| Crystal | Symmetry | Method | ΔE<sub>f</sub> [eV per atom] |
|---|---|---|---|
| Ca<sub>5</sub>Y<sub>2</sub>O<sub>7</sub> | I4/mmm | ML-DFT (r2SCAN) | -3.15 |